Output of a DFT surrogate for possibly hypothetical materials:

Calculations on Zr2Si on BAs(001) with ML-r²SCAN yield an interfacial energy per unit area (γ_int) of 0.63 J m⁻².

With ML-r²SCAN, we obtain for the LaZn5–GaAs(110) interface an interfacial energy per unit area (γ_int) of 0.22 J m⁻².

Calculations on the Nb3Ir–SiGe(001) interface with ML-r²SCAN yield an interfacial energy per unit area (γ_int) of 0.60 J m⁻².

Calculations on the PtGa2–AlN(10-10) interface with ML-r²SCAN yield an interfacial energy per unit area (γ_int) of 2.00 J m⁻².